Machine-learning estimates for possibly hypothetical materials.

With ML-r2SCAN with HSE06 band edges, we obtain for Pt substituting for Ga (Pt(Ga)) in ordered Ga1.5Al0.5O3 in R-3 (growth conditions giving the lowest defect formation energy) (remark: further charges may be stable) a formation energy for E_F in the middle of the band gap of 1.18 eV. Calculations on the (11-23) Mn3Ga2Se6 surface in R3 with ML-r²SCAN yield an E_surf of 0.46 J m-2. With ML-r²SCAN, we obtain for the (103) Rb2BaOs2O7 surface in I4/mmm an E_surf of 0.82 J m-2. With ML-HSE06 + spin-orbit coupling, we obtain for GaAs0.75P0.25/InAs0.625P0.375 on In0.9375Ga0.0625P(001) (remark: this method failed a lab check) a hole barrier from the first layer into the second layer of 0.12 eV.